Estimates for ideal, clean interfaces

1. cubic CdTe(110) covered by rhombohedral Ti$_{2}$O$_{3}$(0001): ML-predicted r²SCAN+rVV10 (remark: this method failed a lab check: work of separation) work of separation 0.45 J/m^2
2. tetragonal AgGaSe$_{2}$(101) covered by hexagonal Be(0001): ML-predicted r²SCAN+rVV10 (remark: this method failed a lab check: work of separation) work of separation 1.13 J/m^2
3. P63/mmc Ti(0001) on Fm-3m CeO2(111): ML-predicted r²SCAN+rVV10 (remark: this method failed a lab check: work of separation) work of separation 3.75 J/m^2
4. cubic Fe(100) covered by tetragonal TaP(101): ML-predicted r²SCAN+rVV10 work of separation 4.11 J/m^2
5. tetragonal ZnP$_{2}$(001) covered by tetragonal NbAs(001): ML-predicted r²SCAN+rVV10 (remark: this method failed a lab check: work of separation) work of separation 2.15 J/m^2
6. cubic ScF$_{3}$(110) covered by cubic YPd$_{3}$(110): ML-predicted r²SCAN+rVV10 (remark: this method failed a lab check: work of separation) work of separation 1.46 J/m^2
7. LiCoO2 (0001) grown on Li2O (111): ML-predicted r²SCAN+rVV10 work of separation 1.57 J/m^2
8. Fddd TiGe2(111) on Pm-3n V3Sb(100): ML-predicted r²SCAN+rVV10 work of separation 3.3 J/m^2